AlB2-type YSi2(10-11)/rhombohedral LaAlO3(10-14) contact
functional: ML-r2SCAN+rVV10 with HSE06 band edges
remark: this method failed a lab check
electron barrier: 1.15 eV

Zr3O(0001)/ScF3(110) contact
functional: ML-r2SCAN+rVV10 with HSE06 band edges
remark: this method failed a lab check
electron barrier: 1.76 eV

Pt2Si3(10-10)/HfSe3(101) contact
functional: ML-r2SCAN+rVV10 with HSE06 band edges
remark: this method failed a lab check
electron barrier: 0.75 eV

Ti5Si4(100)/BAs(110) contact
functional: ML-r2SCAN+rVV10 with HSE06 band edges
remark: this method failed a lab check
electron barrier: 1.23 eV

Ti3AlN(110)/LuNbO4(010) contact
functional: ML-r2SCAN+rVV10 with HSE06 band edges
remark: this method failed a lab check
electron barrier: 0.69 eV

Y3Ge5(011)/BaHCl(001) contact
functional: ML-r2SCAN+rVV10 with HSE06 band edges
remark: this method failed a lab check
electron barrier: 1.64 eV

YMg(110)/MgSc2S4(110) contact
functional: ML-r2SCAN+rVV10 with HSE06 band edges
remark: this method failed a lab check
electron barrier: 0.04 eV

PtSb(10-10)/Bi2O3(010) contact
functional: ML-r2SCAN+rVV10 with HSE06 band edges
remark: this method failed a lab check
electron barrier: 1.09 eV

Cmmm Ta5B6(010) on Fd-3m C(100)
functional: ML-r2SCAN+rVV10 with HSE06 band edges
remark: this method failed a lab check
electron barrier: 4.21 eV

Ir(110)/NdRhO3(100) contact
functional: ML-r2SCAN+rVV10 with HSE06 band edges
remark: this method failed a lab check; 4f levels left out
electron barrier: 1.16 eV

Au(111)/CuAlSe2(101) contact
functional: ML-r2SCAN+rVV10 with HSE06 band edges
remark: this method failed a lab check
electron barrier: 1.34 eV

TiB(001)/ZnSb2O6(100) contact
functional: ML-r2SCAN+rVV10 with HSE06 band edges
remark: this method failed a lab check
electron barrier: -0.63 eV

Rh(100)/La2Si2O7(011) contact
functional: ML-r2SCAN+rVV10 with HSE06 band edges
remark: this method failed a lab check
electron barrier: 3.92 eV

Re(0001)/LiBr(110) contact, coincidence cell 2
functional: ML-r2SCAN+rVV10 with HSE06 band edges
remark: this method failed a lab check
electron barrier: 2.51 eV

YRh2(100)/KN3(001) contact
functional: ML-r2SCAN+rVV10 with HSE06 band edges
remark: this method failed a lab check
electron barrier: 2.48 eV

cubic TaN(100)/CdTe(110) contact
functional: ML-r2SCAN+rVV10 with HSE06 band edges
remark: this method failed a lab check
electron barrier: 0.22 eV

Pd(111)/AlAs(110) contact
functional: ML-r2SCAN+rVV10 with HSE06 band edges
remark: this method failed a lab check
electron barrier: 0.87 eV

HfSi2(010)/Ba3P4(110) contact
functional: ML-r2SCAN+rVV10 with HSE06 band edges
remark: this method failed a lab check
electron barrier: 0.43 eV

Fe2B(101)/TiS3(001) contact
functional: ML-r2SCAN+rVV10 with HSE06 band edges
remark: this method failed a lab check
electron barrier: 0.21 eV

TaN(11-20) [P-62m]/CaCN2(01-12) contact
functional: ML-r2SCAN+rVV10 with HSE06 band edges
remark: this method failed a lab check
electron barrier: 3.83 eV

Fm-3m Al(111) on R-3c TeO3(01-12)
functional: ML-r2SCAN+rVV10 with HSE06 band edges
remark: this method failed a lab check
electron barrier: -0.14 eV

P42/mnm CrO2(100) on P-3m1 MgO2H2(0001)
functional: ML-r2SCAN+rVV10 with HSE06 band edges
remark: this method failed a lab check
electron barrier: 5.43 eV

TiGe2(111)/Cu2SiS3(010) contact
functional: ML-r2SCAN+rVV10 with HSE06 band edges
remark: this method failed a lab check
electron barrier: 1.59 eV

Fd-3m ZrMo2(111) on P212121 BaSiO3(001)
functional: ML-r2SCAN+rVV10 with HSE06 band edges
remark: this method failed a lab check
electron barrier: 1.21 eV